Predictions of a model fitted to DFT for materials that may not exist (not simulated directly)

| crystal | functional | result |
|---|---|---|
| cubic PbSe(110) grown on monoclinic ScAl₃N₄(010) [wurtzite (11-20)] | ML-r²SCAN+rVV10 with HSE06 band edges | valence-band offset (PbSe minus ScAl₃N₄) 1.71 eV |
| monoclinic HfZrO₄(001) [ferroelectric hafnia (100)] grown on cubic BeSe(110) | ML-r²SCAN+rVV10 with HSE06 band edges | valence-band offset (HfZrO₄ minus BeSe) -3.11 eV |
| TiSi2-type RuAl₂(101) grown on hexagonal CuAlO₂(101̄0) | ML-r²SCAN+rVV10 with HSE06 band edges | valence-band offset (RuAl₂ minus CuAlO₂) 2.21 eV |
| P-3m1 Ba5Ta4O15(0001) on I-42d AgGaSe2(101) | ML-r²SCAN+rVV10 with HSE06 band edges | valence-band offset (Ba₅Ta₄O₁₅ minus AgGaSe₂) -0.84 eV |
| perovskite LaLuO₃(001) grown on cubic CaSe(100), fit 2 | ML-r²SCAN+rVV10 with HSE06 band edges | valence-band offset (LaLuO₃ minus CaSe) -1.43 eV |
| cubic InP(110) grown on orthorhombic PtGeSe(010) | ML-r²SCAN+rVV10 with HSE06 band edges | valence-band offset (InP minus PtGeSe) -0.22 eV |
| monoclinic Te₂O₅(100) grown on TiO₂(101) (I4₁/amd) | ML-r²SCAN+rVV10 with HSE06 band edges | valence-band offset (Te₂O₅ minus TiO₂) -0.03 eV |
| orthorhombic Ca₃SiO(110) grown on rhombohedral Bi₂Te₃(0001) | ML-r²SCAN+rVV10 with HSE06 band edges | valence-band offset (Ca₃SiO minus Bi₂Te₃) 1.21 eV |
| cubic C(110) grown on monoclinic LaTaO₄(100), fit 2 | ML-r²SCAN+rVV10 with HSE06 band edges | valence-band offset (C minus LaTaO₄) 1.90 eV |
| cubic BeS(110) grown on cubic Cs₂PtCl₆(100) | ML-r²SCAN+rVV10 with HSE06 band edges | valence-band offset (BeS minus Cs₂PtCl₆) -0.33 eV |
| zircon-type HfSiO₄(110) grown on orthorhombic FeSe₂(101) | ML-r²SCAN+rVV10 with HSE06 band edges | valence-band offset (HfSiO₄ minus FeSe₂) -3.72 eV |
| trigonal CaSb₂O₆(101̄2) grown on orthorhombic BaPdS₂(110) | ML-r²SCAN+rVV10 with HSE06 band edges | valence-band offset (CaSb₂O₆ minus BaPdS₂) -3.29 eV |
| R-3 Ba2BiSbO6(11-20) on I-42d CuInSe2(110) | ML-r²SCAN+rVV10 with HSE06 band edges | valence-band offset (Ba₂BiSbO₆ minus CuInSe₂) -1.14 eV |
| trigonal CaMg₂Sb₂(0001) grown on tetragonal PbTiO₃(100) | ML-r²SCAN+rVV10 with HSE06 band edges | valence-band offset (CaMg₂Sb₂ minus PbTiO₃) 2.74 eV |
| hexagonal MoSe₂(0001) grown on cubic CaS(100), fit 2 | ML-r²SCAN+rVV10 with HSE06 band edges | valence-band offset (MoSe₂ minus CaS) 0.25 eV |
| F-43m CdTe(110) on R-3c AlF3(10-14), fit 3 | ML-r²SCAN+rVV10 with HSE06 band edges | valence-band offset (CdTe minus AlF₃) 6.55 eV |